Estimates, from a fitted model

# ML-estimated lattice parameter c [Å]; ML-estimated shear modulus [GPa]
O2PbB (P63/mmc) is 8.40 31.0
KBa3Ca4Ni3V7O28 (P63mc) is 9.66 41.5
BaFeBO3F2 (P63/m) is 8.49 36.0
Bi$_2$Te$_{2.3}$Se$_{0.7}$ (R$\bar{3}$m) is 32.68 19.1
KYbTe2 (R-3m) is 22.70 15.7
AlBaSiF (P3m1) is 8.85 33.5
Re$_3$Sc$_2$P$_4$ (P4$_1$2$_1$2) is 5.21 99
Ga$_4$Pr$_5$ (P4$_1$2$_1$2) is 9.91 24.0
Mo$_3$BiNaK$_2$O$_{12}$ (R3c) is 13.78 18.9
YH$_4$P$_2$ (I4$_1$/amd) is 10.08 23.9
ErCoIn4.96Sb0.04 (P4/mmm) is 7.74 39.6
Ba$_{0.97}$Sr$_{0.03}$MnO$_3$ (P6$_3$mc) is 7.16 49.9
CdCrNaF$_6$ (P$\bar{3}$1c) is 8.47 24.4
Ag3P0.6Sb0.4S3 (R3c) is 9.73 7.5
Co$_2$RbBa$_2$Br$_9$ (R$\bar{3}$m) is 13.49 8.2
Zn0.96Cu0.03Pb0.0095Mg0.0005CO3 (R-3c) is 15.99 52
CeBrO (P4/nmm) is 7.90 30.7
Cu$_3$Co (I4/mmm) is 5.85 55
TlK$_3$P$_2$O$_8$ (P$\bar{3}$) is 8.62 21.7
Pt$_2$EuGa$_2$ (I4/mmm) is 9.40 33.4
Si$_8$HF$_6$N$_2$O$_3$Os (P$\bar{4}$2$_1$m) is 10.55 20.8
cerium nickel cobalt germanide CeNi$_{8}$CoGe$_{4}$ (#140) is 8.40 63
H$_{20}$N$_{33}$ (I$\bar{4}$) is 6.25 5.5
SrC0.01Ag3.99Sb2 (R-3m) is 19.53 14.0